formula	symmetry	theory	m_e* [m₀]
C20H15ClAs2O	P-1	ML-r2SCAN+rVV10	5.8